compound & functional & remark & formation energy [eV/atom] \\
\hline
amorphous Ge8Te45S47 & ML-r²SCAN+rVV10 & a learned potential made the glass & 0.03 \\
amorphous Zr$_{61}$H$_{15}$Si$_{17}$Al$_{7}$ (ρ = 2.201 g/cm³) & ML-r²SCAN+rVV10 & a learned potential made the glass & -0.40 \\
amorphous Fe96La4 oxide & ML-r²SCAN+rVV10 & a learned potential made the glass & -2.08 \\
amorphous Cu$_{56}$Co$_{36}$Ti$_{8}$ & ML-r²SCAN & a learned potential made the glass & 0.10 \\
amorphous Ge$_{47}$Sb$_{30}$Te$_{23}$ & ML-r²SCAN+rVV10 & a learned potential made the glass & 0.12 \\
amorphous Al$_{23}$Sb$_{64}$Te$_{13}$ & ML-r²SCAN+rVV10 & a learned potential made the glass & -0.09 \\
amorphous Cu$_{85}$Ta$_{15}$ & ML-r²SCAN & a learned potential made the glass & 0.12 \\
amorphous Sb10Se90 & ML-r²SCAN+rVV10 & a learned potential made the glass & 0.04 \\
amorphous 54.1Na$_{2}$O–29.4Nb$_{2}$O$_{5}$–16.5CaO (mol%) & ML-r²SCAN+rVV10 & a learned potential made the glass & -2.53 \\
amorphous Nb$_{77}$B$_{14}$Zr$_{9}$ & ML-r²SCAN & a learned potential made the glass & 0.02 \\
amorphous Hf$_{0.78}$Lu$_{0.22}$O$_{0.756}$N$_{0.756}$ & ML-r²SCAN+rVV10 & a learned potential made the glass & -2.71 \\
amorphous Al38Mo37Si13Zn12 oxide & ML-r²SCAN+rVV10 & a learned potential made the glass & -2.63 \\
amorphous Co39Fe40B21 & ML-r²SCAN & a learned potential made the glass & 0.01 \\
amorphous In61Hf19Zn13Ga7 oxide & ML-r²SCAN+rVV10 & a learned potential made the glass & -2.19 \\
amorphous Al51Ta34Y15 oxide & ML-r²SCAN+rVV10 & a learned potential made the glass & -3.25 \\
amorphous Si$_{0.6}$Al$_{0.4}$O$_{0.445}$N$_{0.903}$ & ML-r²SCAN+rVV10 & a learned potential made the glass & -1.75 \\